| Formula | Space group | Case | Functional | Result |
|---|---|---|---|---|
| MnPbO4 | I-4m2 | at 300 K | ML-r²SCAN+U | lattice thermal conductivity κ_pure of isotopically pure material 7 W/(m K) |
| B2 Cu3 P1 Se2 | C2, no. 5 | temperature: 300 | ML-r2SCAN | average lattice thermal conductivity κL at room temperature without isotope scattering (Boltzmann transport equation, r2SCAN) 4 W/(m K) |